Formula  Space group  Method  Single-crystal elastic constant C66 [GPa]
Y₂LaHf₃  #123  ML-r²SCAN  28.9
C₉H₁₂Ni₂As₈O₃  #2  ML-r2SCAN+rVV10  10.4